Estimated by a model fitted to DFT

Fm-3m Co(111) on C2/c Pd5B2(201) by ML-r²SCAN+rVV10 → work of separation 3.5 J/m²
P-3m1 TiS2(0001) on P63mc AlN(10-10) by ML-r²SCAN+rVV10 → work of separation 0.8 J/m²